# Learned estimates of DFT results for materials that may not exist (not calculations)

[ML-r2SCAN] LaAgOS (P4bm), (110) surface: ionisation energy = 4.61 eV
[ML-r2SCAN+rVV10] zinc cadmium indium telluride (Zn₂CdIn₄Te₉) (C2), (30-1) surface: ionisation energy = 5.41 eV
[ML-r2SCAN] Li3BaTcN3 (R-3), (0001) surface: ionisation energy = 1.89 eV
[ML-r2SCAN] Bi₂GeO₅ (Cmc2₁), (010) surface: ionisation energy = 6.35 eV